- MoS2 monolayer/PdTe2: ML-r2SCAN+rVV10 unrelaxed work of separation 0.3 J/m²
- MoTe2 monolayer/Pt(110): ML-r2SCAN+rVV10 unrelaxed work of separation 1.8 J/m²
- GaTe monolayer/Sb(01-12): ML-r2SCAN+rVV10 unrelaxed work of separation 0.3 J/m²
- antimonene monolayer/NbN(100): ML-r2SCAN+rVV10 unrelaxed work of separation 1.4 J/m²
- SnS monolayer/HfSiS: ML-r2SCAN+rVV10 unrelaxed work of separation 0.3 J/m²
- GaTe monolayer/NiSi2(110): ML-r2SCAN+rVV10 unrelaxed work of separation 0.3 J/m²
- ZrS2 monolayer/Ta2Se: ML-r2SCAN+rVV10 unrelaxed work of separation 0.4 J/m²
- SnSe monolayer/TiN(100): ML-r2SCAN+rVV10 unrelaxed work of separation 0.8 J/m²